Approximate values: calculated results with some random noise added.

For the junction between Al0.5625Ga0.4375As0.0625Sb0.9375 and InAsP (37.5% P) (substrate: In0.125Ga0.875Sb(110)), we find the approximate HSE06 + spin-orbit coupling conduction band offset ΔEc (positive if lower in Al0.5625Ga0.4375As0.0625Sb0.9375) to be about -1.0 eV.
For the conduction band offset ΔEc (positive if lower in In0.0625Al0.375Ga0.5625Sb) of the junction between In0.0625Al0.375Ga0.5625Sb and AlSb (substrate: InAs(001)), approximate HSE06 + spin-orbit coupling yields -0.02 eV.
Estimated conduction band offset ΔEc (positive if lower in Hg0.25Zn0.75Te) for Hg0.25Zn0.75Te/CdSe0.4375Te0.5625 on Hg0.25Zn0.75Te(001) (approximate HSE06 + spin-orbit coupling): about -0.48 eV.
Based on approximate HSE06 + spin-orbit coupling, the conduction band offset ΔEc (positive if lower in In0.5Ga0.5As0.4375P0.5625) for the junction between In0.5Ga0.5As0.4375P0.5625 and In0.125Al0.1875Ga0.6875As (substrate: GaAs(001)) is estimated at 0.13 eV.
In approximate HSE06 + spin-orbit coupling, the conduction band offset ΔEc (positive if lower in MgS0.3125Te0.6875) associated with the junction between MgSTe (68.75% Te) and GaSb (substrate: GaSb(110)) (remark: this method failed a lab check: barrier for electrons) is -0.47 eV.
